# Properties predicted by machine learning for real and hypothetical materials (not first-principles results)

[ML-r2SCAN+rVV10] C16H10Br2F4N6O2 (P-1): predicted electronic band gap = 2.94 eV
[ML-HSE] Li6ZrO5 (I4mm): predicted electronic band gap = 5.38 eV
[ML-r²SCAN] AuSnSb2 (Cmmm), (110) surface: E_ads(F) from r2SCAN = -0.37 eV
[ML-r2SCAN+rVV10] amorphous Cr81Ge19 oxide (remark: a learned potential made the glass): dens. = 3.96 g/cm3
[ML-r²SCAN] CaRhCuGa2 (I-4m2): shear modulus = 29.9 GPa
[ML-r²SCAN] a-HfO2 with a Pd3Ta metal gate (remark: a learned potential made the glass; this method failed a lab check): effective work function = 4.31 eV
[an ML model of a dielectric-dependent hybrid + SOC] β-Al0.75In0.25GaO3/β-Al0.75In0.5Ga0.75O3 on β-AlGaO3(010) (remark: this method failed a lab check): CBO (second layer relative to the first layer) = -0.64 eV
[ML-r2SCAN+rVV10] bismuth (0001)/dimolybdenum nitride (101) (remark: this method failed a lab check): W_sep = 1.36 J/m²
[ML-r2SCAN+rVV10] amorphous Sr70H9C12N9 at 2.025 g/cm³ (remark: a learned potential made the glass): tensile modulus = 24.7 GPa
[ML-r²SCAN] NF3 (Fd-3): clamped-ion permittivity ε∞ computed with the r2SCAN functional = 1.91
[ML-r2SCAN+rVV10 with HSE06 band edges] CdInSbTe (R3m), interstitial selenium, in the growth that favours it most (remark: further charges may be stable): formation energy with the Fermi level at midgap = 1.95 eV
[ML-r2SCANh] Rb7Pa3V4O18 (R3): ε(0) = 15.3
[ML-r²SCAN] crystalline Mo3NbN4 on amorphous ZrO2 (remark: a learned potential made the glass; this method failed a lab check): effective work function = 3.78 eV
[ML-r2SCAN+rVV10] a-Te52Sb48 (remark: a learned potential made the glass): dens. = 5.91 g/cm3
[ML-r²SCAN] Pd (I41/amd), dilute La solute: ΔH_sol (elemental solute reference) = -2.85 eV
[ML-r²SCAN] PdIn contact on aluminum nitride (000-1): specific interface energy γi = 2.07 J/m²
[ML-r2SCAN with HSE06's shift] amorphous Si91P9 oxynitride with 82% N (remark: a learned potential made the glass; this method failed a lab check): predicted Tauc gap = 4.71 eV
[ML-r²SCAN] a-Al2O3 with a Lu3La metal gate (remark: a learned potential made the glass): unrelaxed interfacial separation energy per unit area = 4.01 J/m²
[ML-r²SCAN] Ce3CuAsS7 (P63), at 300 K: κ_lat without phonon-isotope scattering = 1.65 W/(m·K)
[ML-r2SCAN+rVV10] gold (110)/single-layer tin diselenide: unrelaxed separation energy per unit area = 0.99 J/m²
[ML-r2SCAN+rVV10] AlI3 (C2/m): hole effective mass mp* = 1.76 m₀
[ML-r2SCAN+U] TaNbNiO6 (P-3m1): predicted electronic band gap = 3.01 eV
[ML-r2SCAN with HSE06's shift] amorphous Zr67Ti19Te14 oxide (remark: a learned potential made the glass; this method failed a lab check): predicted Tauc gap = 4.13 eV
[ML-r²SCAN] Lu4Al2C6F3 (C2/m): predicted electronic band gap = 0.00 eV
[ML-r²SCAN] Ba9Ca3AlPt6Au (Cmcm): K0 = 29.0 GPa
[ML-r²SCAN] ZnBi6Pd3Au6 (P21/m): shear modulus = 18.5 GPa
[ML-r2SCAN with hybrid band edges] gallium nitride/a-Lu0.9Sn0.1O1.55 interface (remark: a learned potential made the glass; this method failed a lab check): CBO (insulator relative to the semiconductor) = 0.74 eV
[an ML model of a dielectric-dependent hybrid + SOC] KNbO3/Ba0.5Pb0.5HfO3 on PbZrO3(001) (remark: this method failed a lab check): VBO (first layer relative to the second layer) = -0.15 eV
[ML-r2SCAN+rVV10] YZnSb3Se7 (001) (P21/m), from the bulk band edges: ionization potential = 5.55 eV
[ML-r²SCAN] SrAg3Sn (Cm): plasma energy = 3.76 eV
[ML-r2SCAN+rVV10] CsPb4LaSe6 (103) (I41/amd): specific surface energy = 0.39 J/m²
[ML-r2SCAN+rVV10] tantalum hemicarbide (10-10) on a nickel germanide (001) substrate (remark: this method failed a lab check): W_sep = 4.12 J/m²